Neural-network predictions for materials that may not exist (not calculations):

ML-r2SCAN+rVV10 run on monoclinic InMgAgS₃ [Cm, monoclinic] finished: electron effective mass = 0.220 m_e
ML-r2SCAN+U+rVV10 run on Fr12Mn3CuBr20 [P-1] finished: electron effective mass = 5.9 m_e